Surrogate-model predictions for real and hypothetical materials (not first-principles results).

We ran ML-r²SCAN with HSE06's shift on amorphous Si45Ni38La17 oxynitride with 39% N (remark: a learned potential made the glass; this method failed a lab check) and found that its estimated band gap energy by the Tauc method is 3.79 eV.
We ran ML-r2SCAN on the (11-20) surface of Be2AlAsSe2 [P63mc] and found that its surface energy σ is 0.59 J/m2.